# ML-estimated direct gap of Ga0.19In0.81As0.76Sb0.24: 0.57 electron volts
# ML-estimated band gap of RbPS3: 3.24 electron-volts
# ML-estimated static dielectric constant of Ca2ZnTi2O7: 106
# ML-estimated Debye temperature of S0.11Mo0.89B2: 697 K